{"compound": "ZrSiS/1L WS₂ junction", "method": "ML-r2SCAN+rVV10 with HSE06 band edges", "remark": "this method failed a lab check", "electron barrier [eV]": 1.1}
{"compound": "Hf (0001)/1L PbI₂ junction", "method": "ML-r2SCAN+rVV10 with HSE06 band edges", "remark": "this method failed a lab check", "electron barrier [eV]": 1.2}
{"compound": "Re (0001)/1L TiS₃ junction", "method": "ML-r2SCAN+rVV10 with HSE06 band edges", "remark": "this method failed a lab check", "electron barrier [eV]": 0.0}
{"compound": "IrO₂ (110)/1L Sb₂Te₃ junction", "method": "ML-r2SCAN+rVV10 with HSE06 band edges", "remark": "this method failed a lab check", "electron barrier [eV]": 0.1}
{"compound": "monolayer MoS2 on PtTe2", "method": "ML-r2SCAN+rVV10 with HSE06 band edges", "remark": "this method failed a lab check", "electron barrier [eV]": 0.4}
{"compound": "monolayer MoS2 on Hf(0001)", "method": "ML-r2SCAN+rVV10 with HSE06 band edges", "remark": "this method failed a lab check", "electron barrier [eV]": 0.9}
{"compound": "monolayer MoTe2 on Sc(10-10)", "method": "ML-r2SCAN+rVV10 with HSE06 band edges", "remark": "this method failed a lab check", "electron barrier [eV]": 0.8}
{"compound": "MoSi₂ (110)/1L WS₂ junction", "method": "ML-r2SCAN+rVV10 with HSE06 band edges", "remark": "this method failed a lab check", "electron barrier [eV]": 0.5}